Rough figures, taken from calculations and perturbed at random

At the approximate HSE06 hybrid DFT level, the S(N)–Va(Ga) complex in GaN (gallium nitride) (remark: S_N–v_Ga can rearrange into a lower defect) shows an association energy (energy released on pairing) for S(N)^{+} + Va(Ga)^{2-} → (S(N)-Va(Ga))^{-} of 2.75 eV. At the approximate HSE06 hybrid DFT level, Sr on Hf's site next to Y on Hf's site in HfZrO4 (Pc) (an ordered alloy) (remark: the host may rearrange around Sr_Hf–Y_Hf(+2); the host may rearrange around Sr_Hf(+2)) shows an association energy (energy released on pairing) for Sr(Hf)^{2+} + Y(Hf)^{0} → (Sr(Hf)-Y(Hf))^{2+} of 0.17 eV. According to approximate HSE06 hybrid DFT, Si on Al's site next to Si on Al's site in θ-Al2O3 (C2/m) has an association energy (energy released on pairing) for Si(Al)^{-} + Si(Al)^{+} → (Si(Al)-Si(Al))^{0} of 1.37 eV. According to approximate HSE06 hybrid DFT, B on C's site next to B on Si's site in 4H-SiC (P63mc) has an association energy (energy released on pairing) for EF at the VBM of 1.29 eV.